# Predictions of a model fitted to DFT for possibly hypothetical materials

We ran ML-HSE06+D3 on GaAlSeS2 (Cmc2_1) and found that its net magnetic moment μ is 0.000 μB per atom.
When NaAuCeSeS2 (Cmcm) is calculated with ML-r2SCAN+rVV10, the hole density-of-states effective mass is 3.68 m₀.